Machine-learning estimates, not calculations

1. TaIrTe4(001) [Pmn2_1] on Ag(111) [Fm-3m]: ML-estimated r2SCAN+rVV10 ideal work of separation 0.86 J/m^2
2. YGa2(10-11) [P6/mmm] on NdHg(100) [Pm-3m]: ML-estimated r2SCAN+rVV10 ideal work of separation 2.05 J/m^2